# Neural-network predictions

[ML-r²SCAN] melt-quenched amorphous MoLa (atomic ratio Mo:La = 64:36) (remark: a learned potential made the glass): density = 7.96 g/cm³
[ML-r²SCAN] amorphous Co76B17Ta7 (remark: a learned potential made the glass): density = 9.50 g/cm³
[ML-r²SCAN+rVV10] glassy GeSiTe (atomic ratio Ge:Si:Te = 21:19:60) (remark: a learned potential made the glass): density = 4.78 g/cm³
[ML-r²SCAN+rVV10] glassy BSe (atomic ratio B:Se = 38:62) (remark: a learned potential made the glass): density = 3.69 g/cm³
[ML-r²SCAN+rVV10] glassy In₂₇.₃P₉.₁O₆₃.₆ (remark: a learned potential made the glass): density = 5.80 g/cm³
[ML-r²SCAN+rVV10] amorphous Zr47Si27Ta26 oxide (remark: a learned potential made the glass): density = 5.26 g/cm³
[ML-r²SCAN+rVV10] glassy Y₂₀.₂Hf₁₆.₅O₆₃.₃ (remark: a learned potential made the glass): density = 7.14 g/cm³
[ML-r²SCAN+rVV10] amorphous Hf59Zr20Mo14Sc7 oxide (remark: a learned potential made the glass): density = 7.66 g/cm³